Crystal & Symmetry & Functional & Remark & Result \\
\hline
crystalline Ni$_{3}$W gate electrode on a-HfO$_{2}$, with 2 interfacial O atoms per nm² & - & ML-r2SCAN & a learned potential made the glass & unrelaxed work of separation 2.79 J/m² \\
C$_{4}$H$_{14}$BrErO$_{9}$ & C2/c, No. 15 & ML-r2SCAN+rVV10 & - & bulk modulus 29.1 GPa \\
Ba$_{2}$OTe(001) [P4/nmm]/Dy$_{2}$O$_{3}$(110) [Ia$\bar{3}$] junction & - & ML-r2SCAN+rVV10 & this method failed a lab check & work of separation 0.65 J/m² \\
glassy Si$_{0.67}$Hf$_{0.24}$Al$_{0.09}$O$_{1.955}$ & - & ML-r2SCAN+rVV10 & a learned potential made the glass & density 3.77 g/cm³ \\